Rough figures, taken from calculations and perturbed at random

The Si_B–Hᵢ complex in h-boron nitride (space group P6₃/mmc) was studied in approximate HSE06 hybrid DFT, where its transition level (+2/0) above E_v equals 1.42 eV. The Al_Ga–Vac_Ga complex in GaN (gallium nitride) was studied in approximate HSE06 hybrid DFT, where its triple acceptor level (−2/−3) above E_v equals 2.97 eV. Within approximate HSE06 hybrid DFT, the Vac_Zn–Hᵢ complex in ZnSe (zinc selenide) (remark: the host may rearrange around v_Zn–H_i(+1)) is found to have a transition level (+1/−1) above E_v of 0.52 eV. A W_Hf center in monoclinic ordered Hf₀.₅Zr₀.₅O₂ (space group Pc) (ordered arrangement of the alloy atoms) was studied in approximate HSE06 hybrid DFT (remark: some electrons of W_Hf(-4) may be the host's own; some electrons of W_Hf(-6) may be the host's own; W_Hf(-6) may not be converged; the host may rearrange around W_Hf(-6)), where its transition level (−4/−6) above E_v equals 5.48 eV.